Properties predicted by machine learning (not first-principles results).

Within ML-r2SCAN+rVV10, Si12H16N6O6 in No. 3 is found to have an effective mass of holes of 4.7 mₑ.
Within ML-r2SCAN+rVV10, non-crystalline Y-Nb-O-N (cation ratio Y:Nb = 52:48, N/(N+O) = 0.05) (remark: a learned potential made the glass) is found to have a Young's modulus of 102 GPa.
Within ML-DFT-r2SCAN, CaHfN2 in P43212 is found to have an effective mass of holes of 1.11 mₑ.
R-3m GeSb2Te4(0001) on Fm-3m CaF2(110) was studied in ML-r2SCAN+rVV10 with HSE06 band edges, where its ΔEv (film relative to the substrate) equals 4.31 eV.
Within ML-DFT-r2SCAN, RuFeNb2Sb2 in No. 6 is found to have an elastic shear modulus of 79 GPa.
amorphous Al78Hf22 oxide was studied in ML-r2SCAN+rVV10 (remark: a learned potential made the glass), where its Young's modulus equals 158 GPa.
the PbCs2S2(021) surface in No. 72 was studied in ML-DFT-r2SCAN, where its ionization potential (IP) equals 3.06 eV.
non-crystalline Sn–Se–S (21 at.% Sn, 31 at.% Se and 48 at.% S) was studied in ML-r2SCAN+rVV10 (remark: a learned potential made the glass), where its material density equals 3.76 g/cm^3.
Within ML-DFT-HSE06, CsCeTe4BrCl in P-1 is found to have a predicted energy band gap of 1.49 eV.
Within ML-DFT-r2SCAN, an isolated Ru impurity in elemental rubidium in No. 139 is found to have a solution energy referenced to the solute's elemental chemical potential of 2.05 eV.
Within ML-DFT-r2SCAN, Ga4Cr2Hf in No. 139 is found to have a Drude plasma frequency of 2.14 eV.
Within ML-DFT-r2SCAN, Y7SiO4 in No. 1 is found to have a resistivity ρ at 300 K of 142 micro-ohm cm.